Task: estimate the ML model of a learned potential result for Si₀.₆₂Ta₀.₁₉Al₀.₁₉O₂ glass.
Answer: ρ_mass 3.2 g/cm^3

Task: estimate the ML-r2SCAN+rVV10 result for Ti₀.₆₃Te₀.₂₃Al₀.₁₄O₁.₉₃ glass (remark: a learned potential made the glass).
Answer: energy of formation -2.8 eV/atom

Task: estimate the ML-r2SCAN+D3 result for Ge₀.₄₄As₀.₃₁S₀.₂₅ glass (remark: a learned potential made the glass).
Answer: ΔEf 0.0 eV/atom

Q: What does ML-r2SCAN give for the (201) face of Hf₇O₁₆Zr [P4̄2m]?
A: The surface energy per unit area is 1.4 J/m2.

Q: What does ML-r2SCAN give for BCuPt [Fdd2]?
A: The plasma energy is 2.6 eV.

Task: estimate the ML-r2SCAN+rVV10 with HSE06 band edges result for substitutional Se on the As site in As₃In₄P [P4̄3m] (remark: further charges may be stable).
Answer: (+1/0) thermodynamic transition level above the valence band edge 0.7 eV

Task: estimate the ML-r2SCAN result for OSZn₂ [I4̄2d].
Answer: κL (avg., isotopically pure, 300 K, r2SCAN-BTE) 22 W/m·K

Q: What does ML-r2SCAN with HSE06 band edges give for the PdCoO₂/GaN(0001̄) interface (remark: this method failed a lab check)?
A: The n-type barrier height is 1.5 eV.

Q: What does ML-r2SCAN give for Si₀.₆₅Ca₀.₂₂B₀.₁₃O₁.₇₂ glass (remark: a learned potential made the glass)?
A: The static relative permittivity is 5.8.

Task: estimate the ML-r2SCAN result for the YSb–amorphous SiO₂ interface (remark: a learned potential made the glass; this method failed a lab check).
Answer: effective gate work function φm,eff 3.4 eV

Task: estimate the ML model of a learned potential result for Si₀.₄₃Ti₀.₃₅Sc₀.₂₂O₁.₈₉ glass.
Answer: ρ_mass 3.1 g/cm^3

Q: What does ML-HSE06 + SOC give for the interface of Si₀.₂₅Ge₀.₆₅₆₂₅Sn₀.₀₉₃₇₅ with Al₀.₄₃₇₅Ga₀.₅₆₂₅As₀.₇₅P₀.₂₅ on a (110) GaAs substrate (remark: this method failed a lab check)?
A: The CBM of the second layer relative to the first layer is 0.3 eV.